Predictions of a model fitted to DFT for materials that may not exist (not calculations).

ML-r2SCAN+rVV10 gives Ag (001) deposited on ZrSi (111) (remark: this method failed a lab check) a W$_{sep}$ of 2.1 J/m2.

ML-r2SCAN+rVV10 gives Au(001) on W2C(101) (ζ-Fe2N structure) (remark: this method failed a lab check) a W$_{sep}$ of 3.1 J/m2.

ML-r2SCAN+rVV10 predicts that CoAl(110) on SiO2(0001) (quartz structure) (remark: this method failed a lab check) has a W$_{sep}$ of 0.2 J/m2.

ML-r2SCAN+rVV10 gives Bi (0001) deposited on Sn-terminated CaSnO$_{3}$ (010) (remark: this method failed a lab check) a W$_{sep}$ of 0.6 J/m2.

ML-r2SCAN+rVV10 gives Be (0001) deposited on Li$_{2}$O (110) (remark: this method failed a lab check) a W$_{sep}$ of 1.2 J/m2.

ML-r2SCAN+rVV10 predicts that Tl(0001) on Ga2O3(010) (β-gallia structure) (remark: this method failed a lab check) has a W$_{sep}$ of 1.0 J/m2.

ML-r2SCAN+rVV10 gives Ag (111) deposited on CaTiO$_{3}$ (001) (remark: this method failed a lab check) a W$_{sep}$ of 0.7 J/m2.

ML-r2SCAN+rVV10 predicts that Bi (0001) deposited on Ta$_{2}$C (0001) (remark: this method failed a lab check) has a W$_{sep}$ of 1.8 J/m2.

ML-r2SCAN+rVV10 predicts that Ag (001) deposited on HfSi (210) (remark: this method failed a lab check) has a W$_{sep}$ of 2.1 J/m2.

ML-r2SCAN+rVV10 gives NiAl (110) deposited on SnO$_{2}$ (110) (remark: this method failed a lab check) a W$_{sep}$ of 1.8 J/m2.

ML-r2SCAN+rVV10 predicts that Co (0001) deposited on LaInO$_{3}$ (010) (remark: this method failed a lab check) has a W$_{sep}$ of 2.4 J/m2.

ML-r2SCAN+rVV10 gives Na (110) deposited on Mo-terminated MoC (0001) (remark: this method failed a lab check) a W$_{sep}$ of 1.3 J/m2.